Estimated by a model fitted to DFT

{"formula": "Im-3m Mo(110) on Fm-3m MgSe(100)", "xc": "ML-r2SCAN+rVV10", "remark": "this method failed a lab check: work of separation", "work of separation [J/m²]": 1.63}
{"formula": "cubic calcium oxide (100) on cubic ScAuSn(100)", "xc": "ML-r2SCAN+rVV10", "work of separation [J/m²]": 0.67}
{"formula": "cubic cobalt monosilicide (110) on hexagonal holmium(10-11)", "xc": "ML-r2SCAN+rVV10", "work of separation [J/m²]": 3.41}
{"formula": "tetragonal Sr2ZnN2(001) on rhombohedral neodymium aluminate (01-12)", "xc": "ML-r2SCAN+rVV10", "work of separation [J/m²]": 1.35}